Estimated by a model fitted to DFT

surrogate HSE06 predicts that the V_O defect adjacent to one Cl atom in place of a host O atom in hexagonal La2O3 has a charge-neutral pair binding energy of 0.18 eV. surrogate HSE06 predicts that carbon replacing a nitrogen atom next to tungsten in place of one silicon atom in sinoite (Si2N2O) has a binding energy for C_N(-1) + W_Si(-1) → C_N–W_Si(-2) of -0.74 eV.